Estimates, from a fitted model

As discussed, the ML-estimated direct band gap of Tl$_4$SnO$_3$ [#140] is 1.09 electronvolts.